ML estimates for known or invented materials (not calculations).

Calculations on amorphous Ge<sub>0.6</sub>Al<sub>0.33</sub>Sc<sub>0.07</sub>O<sub>1.8</sub> with an ML model of a learned potential yield a density of 3.34 g/cm³.
Calculations on the neutral V<sub>O</sub> defect in MgFe<sub>4</sub>O<sub>7</sub> (P6<sub>3</sub>/m, no. 176) (O-rich conditions) with ML-r2SCAN+U yield a formation energy of 3.94 eV.
Calculations on NbB<sub>2</sub> in contact with Ga<sub>2</sub>AsP(001) with ML-r2SCAN with HSE06 band edges (remark: this method failed a lab check) yield an electron barrier of 0.98 eV.
Calculations on W with Tl in solid solution (750 K) with ML-DFT-r2SCAN yield a free energy of segregation to grain boundaries of -1.86 eV.
With ML-r2SCAN with HSE06 band edges, we obtain for Hf<sub>5</sub>Sn<sub>3</sub> in contact with BP(001) (remark: this method failed a lab check) an electron barrier of 0.98 eV.
With ML-DFT-r2SCAN, we obtain for the (10-1) surface of CeHg2GaSi (Pm) a work function of 3.87 eV.
Calculations on a SiGe (Ge fraction 0.59375)/Si<sub>0.1875</sub>In<sub>0.8125</sub> heterostructure on a (110) Si<sub>0.21875</sub>Ge<sub>0.78125</sub> substrate with ML-HSE06 + SOC (remark: this method failed a lab check) yield a hole barrier from the first layer into the second of -0.55 eV.
Calculations on cubic Na<sub>2</sub>Se(111) grown on orthorhombic MoO<sub>3</sub>(100) with ML-r2SCAN+rVV10 with HSE06 band edges yield a valence offset (film less substrate) of 2.54 eV.
Calculations on amorphous Sb20As9Se71 with ML-r2SCAN+rVV10 (remark: a learned potential made the glass) yield a formation energy of -0.06 eV/atom.
With ML-HSE06 + SOC, we obtain for a HgMgS (Hg fraction 0.0625)/InGaP (In fraction 0.3125) heterostructure on a (001) GaAs substrate (remark: this method failed a lab check) an electron barrier from the first layer into the second of 0.00 eV.
Calculations on the hexagonal NbAu<sub>2</sub>(11-20)/cubic BeTe(100) interface with ML-r2SCAN+rVV10 with HSE06 band edges (remark: this method failed a lab check) yield an electron barrier of 1.80 eV.
Calculations on YbGa4Ge2 (I4cm) with ML-DFT-r2SCAN yield a plasma frequency of 3.87 eV.
Calculations on Co<sub>2</sub>VTe<sub>6</sub> (C2/m, no. 12) with ML-r2SCAN+rVV10 yield a formation energy of -0.23 eV per atom.
Calculations on amorphous Ge41Te33Se26 with ML-r2SCAN with HSE06's shift (remark: a learned potential made the glass; this method failed a lab check) yield a predicted Tauc gap of 0.64 eV.
Calculations on CuAu(101)/zircon-type ZrSiO<sub>4</sub>(101) with ML-r2SCAN+rVV10 with HSE06 band edges yield an electron barrier of 3.38 eV.
Calculations on the neutral V<sub>Nb</sub> defect in Ba<sub>3</sub>Nb<sub>2</sub>O<sub>8</sub> (R-3, no. 148) (Nb-rich conditions) with ML-DFT-r2SCAN yield a formation energy of 13.16 eV.
Calculations on Dy2Mg4Ga2Cu2S11 (P-1) with ML-DFT-r2SCAN yield an electronic permittivity of 6.16.
Calculations on MnRh<sub>3</sub>Au (C2/c, no. 15) with ML-DFT-r2SCAN yield a predicted band gap of 0.00 eV.
With ML-DFT-r2SCAN, we obtain for the Pt<sub>3</sub>Ti/a-SiO<sub>2</sub> interface (remark: a learned potential made the glass) a unrelaxed work of separation of 0.66 J/m².
Calculations on a-SiO<sub>2</sub>/(Sn,Pb)O<sub>x</sub>/a-HfO<sub>2</sub> (Sn:Pb = 75:25 in the interlayer) with ML-DFT-r2SCAN (remark: a learned potential made the glass; this method failed a lab check; the HfO2 is largely crystalline) yield a threshold shift of -0.276 V.
Calculations on BaSrSi (P2<sub>1</sub>/m, no. 11) with ML-r2SCAN+rVV10 yield a plasma frequency of 0.39 eV.
With ML-DFT-r2SCAN, we obtain for Ru4As3 (Pnma) a formation energy of -0.18 eV per atom.
With ML-DFT-r2SCAN, we obtain for Rh<sub>2</sub>P in contact with ZnTe(110) an interface energy of 1.10 J/m².
With ML-DFT-r2SCAN, we obtain for an isolated Ru solute atom in Fe (iron) (Im-3m, no. 229) a heat of solution from its element of 0.37 eV.